PaCO4 (No. 2)
functional: ML-r2SCAN+rVV10
E_form: -2.67 eV per atom

Si4ON4H2 (No. 36)
functional: ML-DFT (r2SCAN)
E_form: -1.27 eV per atom